Estimates, from a fitted model

Columns: ML-estimated Debye temperature [K]; ML-estimated enthalpy of formation [eV/atom]; ML-estimated compression modulus [gigapascals]
VCu2Se3 (C2/m, no. 12), 210 -0.52 38
Co2Sn4O, 280 -0.44 110
Al5Ni2, 550 -0.44 120
DyGe2Ir3 (C2/m, no. 12), 300 -0.69 200
TiAg2In (Fm-3m, no. 225), 220 -0.11 100
Fe0.9Pt0.1Se0.963, 210 -0.36 41
PtCoP, 330 -0.52 210
Ba2Sn, 140 -0.68 22